Formula & Symmetry & Case & Method & Remark & Result \\
\hline
a-HfAlSiOx (Hf:Al:Si = 57:24:19) & - & - & ML-r2SCAN+rVV10 & a learned potential made the glass & ΔE_form -3.45 eV atom⁻¹ \\
Ti2Cu3 on CdSe(0001) & - & - & ML-r2SCAN with HSE06 band edges & this method failed a lab check & Φ_Bn -0.45 eV \\
CaBi2PdO6 & R3 & Ca vacancy & ML-r2SCAN with HSE06 band edges & further charges may be stable & (0/-) defect level above the top of the valence band 0.60 eV \\
monolayer ZrNCl on ZrSiSe & - & - & ML-r2SCAN+rVV10 & - & rigid work of separation 0.23 J/m^2 \\
amorphous B70Ti18Si12 oxide & - & - & ML-r2SCAN+rVV10 & a learned potential made the glass & density ρ 2.26 g cm⁻³ \\
monolayer GeSe on Au(110) & - & - & ML-r2SCAN+rVV10 & - & rigid work of separation 1.11 J/m^2 \\
a-SiAlSrOx (Si:Al:Sr = 40:39:21) & - & - & ML-r2SCAN & a learned potential made the glass & static dielectric constant 7.27 \\
InAlSb (12.5% In)/CdSe heterojunction, strained to GaSb (001) & - & - & ML-HSE06 with spin–orbit coupling & this method failed a lab check & conduction band lineup (second layer measured from the first layer) -1.24 eV \\
Cu1 Ni9 Ta2 & No. 123 & (111) face & ML-r2SCAN & - & electron work function 4.80 eV \\
Ge1 H12 Zn5 & No. 12 & - & ML-HSE06 & - & predicted E_gap 3.53 eV \\
W2IrB2 & Pnnm & (100) surface & ML-r2SCAN & - & surface energy 3.06 J/m^2 \\
Bi2 Cd3 O1 & No. 55 & (010) face & ML-r2SCAN+rVV10 & - & surface energy 0.45 J/m^2 \\
As20 Cd5 In12 S5 Tl8 & No. 25 & - & ML-r2SCAN & - & bulk elastic modulus 50.5 GPa \\
Pnma MoGe2(100)/P6_3mc CdS(10-10) interface & - & - & ML-r2SCAN+rVV10 with HSE06 band edges & this method failed a lab check & Φ_Bn 0.28 eV \\
La3 Se6 Zr1 & No. 58 & - & ML-HSE06 & - & predicted E_gap 0.03 eV \\
PdBi2–single-layer PtTe2 interface & - & - & ML-r2SCAN+rVV10 & - & rigid work of separation 0.46 J/m^2 \\